According to ML-r²SCAN+U, PtPdNi$_{2}$O$_{6}$ in R3 has a hole mass of 4 m_e. According to ML-r²SCAN+rVV10, hexagonal Sr$_3$Ca$_3$As$_2$P$_4$ in P$\bar{6}$2m has a mean electron mass of 0.3 m_e. According to ML-r2SCAN meta-GGA, a (211) slab of tetragonal PtTe$_2$ (platinum telluride) in I4/mcm has a work function of 4.7 eV. At the ML-r²SCAN and r²SCAN+rVV10 level, orthorhombic C$_4$H$_4$KF$_4$N$_2$NbO in Cmce shows a static permittivity of 5.2. At the ML-r²SCAN+U and HSE06 level, triclinic Ge$_9$VO$_{20}$ in P1 shows an electronic permittivity of 3.0. At the ML-r2SCAN meta-GGA level, monoclinic CaAgVO$_4$ (calcium silver vanadium oxide) in P2$_1$/m shows a mean electron mass of 2.5 m_e. According to ML-r2SCAN meta-GGA, a-ZrO$_2$ with a crystalline Ag$_3$Nb overlayer (remark: a learned potential made the glass; this method failed a lab check) has an effective work function of 3.9 eV. At the ML-HSE06 hybrid DFT level, the triclinic MnVO$_4$·H$_2$O (104) surface in P$\bar{1}$ (from the bulk band edges) shows an ionization energy of 7.9 eV.